| crystal | symmetry | system | theory | remark | result |
|---|---|---|---|---|---|
| Li<sub>3</sub>Be<sub>2</sub>(PO<sub>4</sub>)F<sub>4</sub> | No. 146 | - | an ML model of an optimally tuned hybrid | - | predicted band gap 11.02 eV |
| Gd(CN2)F | Cmcm | (130) surface | ML-DFT (r2SCAN) | - | ionization potential 5.66 eV |
| PuMnAs2Cl6 | R-3 | - | ML-r²SCAN+U+rVV10 | - | hole mass 12.0 m_e |
| Cu2ScAlO4 | P1 | - | ML-r²SCAN+U | - | predicted band gap 1.89 eV |
| BaMgZnV2O8 | Iba2 | - | ML-DFT (r2SCAN) | - | hole mass 6.6 m_e |
| ZrRu5Pt7 | C2/m | - | ML-DFT (r2SCAN) | - | plasma frequency 3.61 eV |
| Pm-3m SrZrO3(110) on R-3m RbLaO2(10-14) | - | - | ML-r²SCAN+rVV10 | this method failed a lab check | work of separation 0.87 J/m² |
| nickel containing dissolved manganese at 900 kelvin | - | - | ML-DFT (r2SCAN) | - | free energy of segregation to grain boundaries -0.21 eV |